Estimates, from a fitted model

Columns: ML-estimated band gap E_g [eV]; ML-estimated ΔH_f [eV/atom]; ML-estimated point of fusion [K]
SmYSeO$_{2}$ (Cmc2$_{1}$) 3.28, -3.46, 2203
ZnIn$_{0.4}$Bi$_{1.6}$S$_{4}$ 1.43, -0.54, 1133
NiCr1.84Fe0.16O4 2.59, -2.05, 2024
KMgErSe$_{3}$ 2.99, -1.80, 1490
V$_{1.2}$Sb$_{0.8}$Se$_{3}$ 0.46, -0.61, 1164
Na$_{2}$P$_{4}$PdO$_{12}$ (P2$_{1}$/c) 2.59, -2.27, 928
Ba$_{2}$Sb$_{2}$Se$_{3}$O$_{2}$ 1.74, -1.65, 1163
Cd$_{0.97}$Ba$_{0.03}$F$_{2}$ 6.91, -2.49, 1321
Dy$_{2.9}$Ni$_{0.1}$SbO$_{7}$ 4.05, -3.22, 2227
FeSe$_{0.9}$As$_{0.1}$ 0.60, -0.35, 1204
Ba$_{12}$Hf$_{2}$Te$_{2}$Pd$_{3}$O$_{28}$ 2.06, -2.57, 1753
In0.99Al0.01As0.99P0.01 0.44, -0.30, 1152
Bi$_{4}$Cl$_{3}$P$_{0.02}$I$_{0.98}$O$_{4}$ 2.27, -1.27, 922
Dy4TiTeSe3O4 0.29, -2.86, 1872
Sr3Eu2(PS4)4 2.34, -1.32, 1184
Cu3TaS3.74Se0.26 2.74, -0.71, 1380